formula; symmetry; theory; remark; result
largely disordered NbIr/amorphous zirconia; -; ML-DFT-r2SCAN; a learned potential made the glass; unrelaxed work of separation 4.08 J/m²
nitinol/SiGe(110) Schottky junction; -; ML-r²SCAN with HSE06 band edges; this method failed a lab check; electron barrier 0.54 eV
zirconium trisulfide (001) (P2₁/m)/indium antimonide (100) (F-43m) interface; -; ML-r²SCAN+rVV10; this method failed a lab check; work of separation 0.27 J/m²
triclinic BeB₉O₁₃(OH)₃; P1, No. 1; ML-DFT-r2SCAN; -; shear modulus 71 GPa